Ta₀.₅₁B₀.₁₁N₀.₃₈ glass | ML-r²SCAN (remark: a learned potential made the glass; the modulus is about 15% above a fully relaxed glass's) | Young's modulus (Y): 238 GPa
GeTe₃Y₄ (Cmmm) | ML-r2SCAN+rVV10 | plasma frequency ωp: 3.6 eV
Rh(111)/Mo-terminated Mo₃Si(001) | ML-r2SCAN+rVV10 (remark: this method failed a lab check) | interfacial work of separation: 4.8 J m⁻²
P-3m1 Ta2C(0001) on Cmme Pb2OClF(010) | ML-r2SCAN+rVV10 (remark: this method failed a lab check) | interfacial work of separation: 1.4 J m⁻²
Dy2Pt3Si5 (Ibam) | ML-r²SCAN | bulk modulus B0: 155 GPa
AlCd₆Pd₃(100) surface (P2/m) | ML-r2SCAN+rVV10 | workfunction: 4.2 eV
hafnium yttrium oxynitride glass (Y/(Hf+Y) = 0.05, N/(N+O) = 0.27) | ML-r²SCAN (remark: a learned potential made the glass) | static k value: 23
C₄Hf₅O (I4/m), neutral oxygen-site vacancy, O-rich chemical potentials | ML-r²SCAN | E_f: 5.6 eV
Ge₀.₀₄As₀.₁Se₀.₄₆S₀.₄ glass | ML-r2SCAN+D3 (remark: a learned potential made the glass) | estimated energy gap excluding band tails: 1.9 eV
Ba7Al16SnO32 (P3), neutral O vacancy, O-rich | ML-r2SCAN+U | E_f: 5.9 eV
Cl₇PrZr (C2/m) | ML-r2SCAN+rVV10 | effective mass of electrons: 3 m_e
BiCl₂₁Cs₄Ta (P4) | ML-HSE06 | high-frequency dielectric constant: 3.1
Si₀.₂₈Sb₀.₁₃Te₀.₂₆Se₀.₃₃ glass | ML-r2SCAN+D3 (remark: a learned potential made the glass) | E_form: -0.2 eV/atom
monolayer phosphorene on Os(0001) | ML-r2SCAN+rVV10 | unrelaxed work of separation W_sep: 3.7 J m⁻²
Li(110)/NiSi(111) | ML-r2SCAN+rVV10 (remark: this method failed a lab check) | interfacial work of separation: 2.3 J m⁻²
Zr2TiSnO8 (P2), interstitial O | ML-r2SCAN with HSE06 band edges (remark: further charges may be stable) | (0/-) level relative to the valence band maximum: 2.6 eV
Nb₀.₇₃Ti₀.₂₇O₂.₃₇ glass | ML-r²SCAN (remark: a learned potential made the glass) | static k value: 26
ordered Al₀.₄Ga₀.₆Sb₀.₆As₀.₄(051) surface (Imm2) | ML-r2SCAN+rVV10 | ionisation energy: 5.0 eV
O₃₃Sc₆Ti₁₇ (I4̄m2) | ML-PBEsol+U (remark: without LO-TO splitting) | highest optical phonon frequency at Γ: 706 cm-1
K₁₁MgO₁₈Ti₅ (P1̄) | ML-HSE06 | estimated energy gap: 1.9 eV
P2₁/c SrBiO₃(011)/R3̄m NiBr₂(0001), fit 2 | ML-r2SCAN+rVV10 with HSE06 band edges | band offset VBM(film) − VBM(substrate): 1.9 eV
P6₃mc CdS(101̄0) on top of P4/nmm SnO(001) | ML-r2SCAN+rVV10 (remark: this method failed a lab check) | interfacial work of separation: 0.4 J m⁻²
Ga₃Se₄ (Pnma) | ML-r2SCAN+rVV10 | heat of formation: -0.6 eV/atom
Nb₃Te (P4₂/n), neutral niobium-site vacancy, Nb-rich chemical potentials | ML-r²SCAN | E_f: 1.3 eV